A machine-learned model estimated all of the following values to approximate the stated functional; they are not calculations or measurements. Some random noise has been added.

If ML-DFT (r2SCAN) is used for the Sb_Si substitutional defect at the buried interface of Er5Si3-covered Si (100) (remark: an idealized interface), the resulting dopant segregation energy (positive if the dopant prefers the semiconductor interior to every interface site) is -1.1 eV.
The entry for an extra zirconium atom between lattice sites at the interface of Sc3Si5 on Si (100) (remark: an idealized interface) records the ML-DFT (r2SCAN) best-site segregation energy as about -1.5 eV.
For reference, the ML-DFT (r2SCAN) interface segregation energy (lowest-energy interface site minus semiconductor bulk site) for a single palladium interstitial at an interface site in the Ta2B/Si (111) stack (remark: an idealized interface) is -2.3 eV.
System: the Fe_i defect at an interface site in the Lu3Si5/Ge (111) stack (remark: an idealized interface); functional: ML-DFT (r2SCAN); segregation energy (dopant energy at the best interface site minus that inside the semiconductor): -2.8 eV.
In the ML-DFT (r2SCAN) description of ZrSi2 on SiGe (110) with a single sulfur interstitial at the interface (remark: an idealized interface), the energy of segregation (dopant at the optimal interface site minus dopant in the semiconductor) is -3.0 eV.
Our ML-DFT (r2SCAN) estimate of the segregation energy (final minus initial energy as the dopant leaves the semiconductor interior for the best interface site) for boron at an interstitial site placed at the LaSn3-on-Si (110) interface (remark: an idealized interface) is -4.0 eV.
Our ML-DFT (r2SCAN) estimate of the dopant segregation energy for the boron interstitial at the junction of RhGa and Si (111) (remark: an idealized interface) is -2.2 eV.
The ML-DFT (r2SCAN) number for the bulk-to-interface segregation energy of substitutional silicon where Mo meets Ge (100) (remark: an idealized interface) is about -0.6 eV.
With exchange and correlation described by ML-DFT (r2SCAN), the segregation energy (dopant energy at the best interface site minus that inside the semiconductor) for TaV2 on Si (110) with a single niobium interstitial at the interface (remark: an idealized interface) is -2.7 eV.
According to ML-DFT (r2SCAN), the dopant segregation energy (best interface site relative to the semiconductor interior, negative if the interface is preferred) for V5Si3 (relaxed from COD 1539602) on Ge (100) with interstitial molybdenum at the interface (remark: an idealized interface) equals -3.4 eV.
Our ML-DFT (r2SCAN) estimate of the dopant segregation energy for one molybdenum atom in an interstitial position at the interface of amorphous Ta0.7La0.3O2.2 on Si (100) (remark: an idealized interface; a learned potential made the glass) is 0.8 eV.
ML-DFT (r2SCAN) predicts the segregation energy per atom (most stable interface position minus a position inside the semiconductor) for beryllium on the Si sublattice at the interface that Si (110) forms with PdGa5 (remark: an idealized interface) to be -2.0 eV.
If ML-DFT (r2SCAN) is used for substitutional zinc at the boundary between Si (110) and a film of RhSi (remark: an idealized interface), the resulting interfacial segregation energy (energy at the preferred interface site, taking the semiconductor interior as zero) is about -2.2 eV.
[ML-DFT (r2SCAN)] The segregation energy for substitutional silicon on the Ge site at the interface that Ge (110) forms with NiSi2 (fluorite type) (remark: an idealized interface) is -0.14 eV.
At the ML-DFT (r2SCAN) level, the segregation energy (final minus initial energy as the dopant leaves the semiconductor interior for the best interface site) for amorphous Ga0.9Al0.1O1.5 on Si (100) with the copper interstitial at the interface (remark: an idealized interface; a learned potential made the glass) is about 0.0 eV.
